ML estimates for known or invented materials (not first-principles results).

Calculations on orthorhombic CaCu2In3MgY2 [Amm2] with ML-r2SCAN meta-GGA yield a reflectance (dip in reflectance) of 50.5 %.